Approximate values from a learned model for possibly hypothetical materials:

At the ML-DD-r2SCANH with spin-orbit coupling level, Ca1 Se5 Si2 in Pbam, no. 55 shows a predicted E_gap of 2.73 eV.